At the ML-DFT-r2SCAN level, Ti4Rh8Ga3N [R-3m] shows a Poisson ratio of 0.33.

At the ML-DFT-r2SCAN level, tetragonal GeHf6Sn [No. 123] shows a plasmonic quality −ε1/ε2 at 633 nm of 0.2.

According to ML-DFT-r2SCAN, tetragonal AgIn3La2Ni4 [No. 115] has a reflectance (650 nm) of 58 %.

At the ML-r²SCAN+rVV10 and r²SCAN level, triclinic C12H12Br4O8Ni [No. 2] shows a strongest infrared line of 2548 cm-1.